Estimates, from a fitted model

Columns: ML-estimated total thermal conductivity [W/(m K)]; ML-estimated nanoindentation hardness [GPa]
Bi0.25Sb0.75, 9.1, 0.489
NaYTe2 (Fm-3m), 2.05, 1.34
MnCo8SnP6Ru3, 3.26, 8.7
Lu3ReO8, 2.41, 10.2
SnBi, 22.8, 0.59
In3.9Cr0.1Sn3O12 (R-3), 4.63, 9.3
Pb2MnO2Cl2, 1.05, 1.23
S3Au2, 3.08, 1.43
Dy5Ni2O2, 5.3, 4.98
Cs2LaAgBr6, 0.326, 0.76
KPb2Br5, 0.394, 0.304
FeNiO2 (R-3m), 13.2, 5.4
AlZnFe2, 18.0, 4.04
Ba5Br2F8, 2.19, 1.20
Rb5Mn2Br9, 0.78, 0.351
Hg0.49Cd0.51Te, 1.26, 0.492
LiY0.6Lu0.4F4, 4.26, 2.61
BaNa0.1C0.9O3, 1.73, 2.83
Nb0.5Ta1.5O5, 2.46, 9.2
AlNiCu2, 106, 3.55
Ga2Rh, 21.9, 5.2
SrCa4S5, 7.2, 2.92
Al2BaSe6Sn, 0.58, 3.23
Mn12Ti2P7, 3.88, 8.7